Values estimated by a neural network for materials that may not exist

monoclinic aluminum zinc tin phosphide (Al₃Zn₂SnP₇) (space group C2, No. 5) by ML-HSE06 => estimated band gap Eg 1.51 eV
triclinic tungsten molybdenum oxide (W₁₁MoO₃₆) (space group P1, No. 1) by ML-HSE06 => estimated band gap Eg 2.64 eV
Gd7ScGe6O24 (space group R3) by ML-HSE06 => estimated band gap Eg 5.77 eV
cubic osmium zirconium silicide (Os₂ZrSi) (space group Fm3̄m, No. 225) by ML-HSE06 => estimated band gap Eg 0.92 eV
CaTiP2O7 (space group P21/c) by ML-HSE06 => estimated band gap Eg 3.01 eV
Hg2S3 (space group Pnma) by ML-HSE06 => estimated band gap Eg 1.58 eV
Sr3Au8Ge3 (space group Pnnm) by ML-HSE06 => estimated band gap Eg 0.00 eV
monoclinic MgZn₃S₂O₂ (space group P2₁, No. 4) by ML-HSE06 => estimated band gap Eg 3.19 eV
IrZr3(PO4)6 (space group R3) by ML-HSE06 => estimated band gap Eg 1.78 eV
orthorhombic KNaMg₂H₂F₄ (space group Immm, No. 71) by ML-HSE06 => estimated band gap Eg 6.72 eV
RbPrSe2 (space group R-3m) by ML-GW (G0W0@r2SCAN) (remark: 4f levels left out) => estimated band gap Eg 3.40 eV
trigonal La₂Nb₂SnBiO₁₂ (space group P3, No. 143) by ML-DD-r2SCANH with spin-orbit coupling => estimated band gap Eg 2.30 eV
orthorhombic cesium sodium gadolinium phosphide (Cs₂NaGdP₂) (space group Ibam, No. 72) by ML-HSE06 => estimated band gap Eg 1.91 eV
rhombohedral CdIn₄P₄S (space group R3m, No. 160) by ML-HSE06 => estimated band gap Eg 1.43 eV
Cd2ZnAlSe3Br (space group Pmn21) by ML-HSE06 => estimated band gap Eg 1.83 eV
monoclinic gallium tungsten nitride (Ga₂WN₄) (space group P2₁, No. 4) by ML-HSE06+D3 => estimated band gap Eg 3.31 eV